Estimates from a network trained on simulations for real and hypothetical materials (not calculations)

With ML-r2SCAN+rVV10 and r2SCAN, we obtain for CsLa3SiSe5S2 (P-1, #2) a dimensionless Fröhlich hole–phonon coupling constant of 3.01.
With ML-r2SCAN, we obtain for Sr5ReNi2H19 (strontium rhenium nickel hydride) (C2, #5) a dimensionless Fröhlich hole–phonon coupling constant of 5.8.
Calculations on CdAlSbS (R3m) with ML-r2SCAN yield a dimensionless Fröhlich hole–phonon coupling constant of 0.53.
With ML-r2SCAN, we obtain for Mg2AlGaPNO2 (Pca2_1, #29) a dimensionless Fröhlich hole–phonon coupling constant of 1.79.
Calculations on Ba6Ti8Sn4Cl6O27 (P-1) with ML-r2SCAN yield a dimensionless Fröhlich hole–phonon coupling constant of 7.3.
With ML-r2SCAN+rVV10 and r2SCAN, we obtain for Ca5OS4 (I4) a dimensionless Fröhlich hole–phonon coupling constant of 2.35.
With ML-r2SCAN+rVV10 and r2SCAN, we obtain for ScInAg2Te4 (scandium indium silver telluride) (P-42m, #111) a dimensionless Fröhlich hole–phonon coupling constant of 0.67.
With ML-r2SCAN, we obtain for Y2ScNbO7 (Pnnm) a dimensionless Fröhlich hole–phonon coupling constant of 4.0.
Calculations on Cs2CaH4 (cesium calcium hydride) (I4/mmm, #139) with ML-r2SCAN yield a dimensionless Fröhlich hole–phonon coupling constant of 3.8.
With ML-r2SCAN, we obtain for SrZrGe2O7 (P2_1/c, #14) a dimensionless Fröhlich hole–phonon coupling constant of 7.6.
With ML-r2SCAN, we obtain for Mg2GaSbO6 (R3, #146) a dimensionless Fröhlich hole–phonon coupling constant of 4.9.
With ML-r2SCAN, we obtain for Mg3BiAlO6 (R3m) a dimensionless Fröhlich hole–phonon coupling constant of 4.2.